These calculated values have been blurred a little, so none is exact

Q: What does approximate HSE06 give for substitutional Y on the Al sublattice next to an O vacancy in alpha-Al2O3 (R-3c)?
A: The binding energy of the neutral pair is 1.01 eV.